- ScAlGeTe4 [I-4]: ML-r²SCAN+rVV10 elastic modulus (E) 30.8 GPa
- Gd2Mo3Si4 [P21/c]: ML-r²SCAN N(E_F) 0.330 per eV per atom